Values estimated by a neural network for known or invented materials (not simulated directly).

* C10H16ClN3O3 (space group P-1, no. 2): ML-HSE high-frequency dielectric constant ε∞ 2.7
* intermetallic BaPdGa (space group P63/mmc, no. 194), Pd and Ba on each other's sites, charge: 0: ML-r²SCAN E_f (close antisite pair) 3.6 eV
* Zr2Nb3Co4CuPb5 (space group I-4m2, no. 119), temperature: 300: ML-r²SCAN average lattice thermal conductivity κL at room temperature without isotope scattering (Boltzmann transport equation, r2SCAN) 9 W/mK
* largely disordered AgPb on top of ZrO2: ML-r²SCAN (remark: a learned potential made the glass; this method failed a lab check) EWF 4.0 eV
* Si2Ge2B2Ru2O19 (space group P1, no. 1): an ML model of a calculation of effective masses (r2SCAN on HSE06's structure, without spin-orbit coupling) avg. mh* 17 m₀
* MgGeP2(110) (I-42d) deposited on RbHoSe2(0001) (R-3m): ML-r2SCAN+rVV10 with HSE06 band edges (remark: 4f levels left out) band offset VBM(film) − VBM(substrate) -1.4 eV
* SrAgTaS4 (strontium silver tantalum sulfide) (space group P21/m, no. 11): ML-HSE predicted E_gap 3.0 eV
* NaSbO3/PbHfxTi1−xO3 (x = 0.25) interface, (001) orientation, at the in-plane lattice constant of NaSbO3: an ML model of a dielectric-dependent hybrid with spin–orbit coupling (remark: this method failed a lab check) band offset VBM(first layer) − VBM(second layer) -2.2 eV
* amorphous Al57Ge43 oxide: ML-r2SCAN+rVV10 (remark: a learned potential made the glass) mass density (ρ) 3.8 g/cm3
* Er8Be8Sn3GeO28 (space group P21, no. 4): ML-r²SCAN me* 0.6 m₀
* Rh3S4 (rhodium sulfide) (space group C2/m, no. 12): ML-r²SCAN shear modulus of elasticity 66 GPa
* Te dissolved in Cu at 800 K: ML-r²SCAN free energy of grain boundary segregation -0.9 eV
* amorphous Si59Ti41 oxynitride with 39% N: ML-r²SCAN (remark: a learned potential made the glass) energy of formation (E_form) -2.2 eV per atom
* monolayer MoSSe (S side down) supported on Sn(101): ML-r2SCAN+rVV10 with HSE06 band edges (remark: this method failed a lab check) φBn 0.4 eV
* intermetallic La3Zn2In4 (space group C2/m, no. 12): ML-r²SCAN predicted E_gap 0.0 eV
* manganese gallate (space group Imma, no. 74), (110)-oriented surface, from the bulk band edges: ML-r2SCAN+U ionization potential (IP) 4.7 eV